Machine-learning estimates, not calculations

{"compound": "3C-carborundum", "space_group": "F-43m", "system": "vacancy–Cr defect pair (V_Si–Cr_i)", "method": "surrogate HSE06 hybrid DFT", "Eb (neutral defects, positive = bound) [eV]": 4.67}
{"compound": "zinc-blende GaAs", "space_group": "F-43m", "system": "F on As's site next to interstitial N", "method": "surrogate HSE06 hybrid DFT", "Eb (F_As²⁺ + N_i¹⁻ → (F_As-N_i)¹⁺, positive = bound) [eV]": 2.27}
{"compound": "monoclinic hafnium(IV) oxide", "system": "K–N defect pair (K_i–N_i)", "method": "ML-predicted HSE06 hybrid DFT", "remark": "shallow levels aren't counted", "ε(2+/3+) − Ev [eV]": 1.79}
{"compound": "aluminum(III) oxide", "space_group": "C2/m", "system": "C interstitial migration, θ-phase, charge state +2", "method": "ML-HSE06 hybrid DFT", "migration barrier [eV]": 1.26}
{"compound": "zinc-blende indium monophosphide", "space_group": "F-43m", "system": "S–Mn defect pair (S_P–Mn_i)", "method": "ML-estimated HSE06 hybrid DFT", "Eb (S_P¹⁺ + Mn_i²⁺ → (S_P-Mn_i)³⁺, positive = bound) [eV]": -0.86}
{"compound": "alpha-quartz SiO2", "space_group": "P3221", "system": "C on O's site next to a vacancy of Si", "method": "surrogate HSE06 hybrid DFT", "Eb (neutral defects, positive = bound) [eV]": 6.77}
{"compound": "w-aluminium nitride", "system": "Cl–Ge defect pair (Cl_N–Ge_Al)", "method": "ML-predicted HSE06 hybrid DFT", "Eb (Cl_N²⁺ + Ge_Al¹⁺ → (Cl_N-Ge_Al)³⁺, positive = bound) [eV]": -1.44}
{"compound": "baddeleyite (zirconium(IV) oxide)", "system": "Se–W defect pair (Se_O–W_Zr)", "method": "ML-HSE06 hybrid DFT", "Eb (Se_O⁰ + W_Zr⁰ → (Se_O-W_Zr)⁰, positive = bound) [eV]": 0.49}